Approximate values: calculated results with some random noise added.

The pair binding energy for (C(N)–C(Si))²⁺ from C(N)¹⁺ + C(Si)¹⁺ (> 0 is attractive) that approximate HSE06 assigns to C on N's site next to C on Si's site in β-Si3N4 (P63/m) is about 0.32 eV.
[approximate HSE06] The pair binding energy for (C(O)–Mg(Si))³⁻ from C(O)¹⁻ + Mg(Si)²⁻ (> 0 is attractive) for a pair made of Mg at the Si position and C at the O position (Mg(Si)–C(O)) in α-quartz silicon(IV) oxide (remark: C_O–Mg_Si(-3) may not be converged) is -1.91 eV.
Approximate HSE06 puts the pair binding energy for (Si(In)–Si(In))²⁺ from Si(In)¹⁺ + Si(In)¹⁺ (> 0 is attractive) for a pair made of Si at the In position and Si at the In position (Si(In)–Si(In)) in CuAu-I ordered As₂GaIn (No. 115, an ordered alloy) at about -0.51 eV.
For reference, the approximate HSE06 pair binding energy for (P(Si)–P(Si))⁰ from P(Si)¹⁻ + P(Si)¹⁺ (> 0 is attractive) for a pair made of P at the Si position and P at the Si position (P(Si)–P(Si)) in alpha-quartz silicon(IV) oxide (remark: the host may rearrange around P_Si–P_Si(0)) is about 1.7 eV.
The predicted pair binding energy for Fermi energy at mid-gap (> 0 is attractive) for a pair made of a substitutional Sb dopant and a substitutional Ga dopant (Sb(Si)–Ga(Si)) in diamond cubic elemental silicon (No. 227), using approximate HSE06, is 0.4 eV.
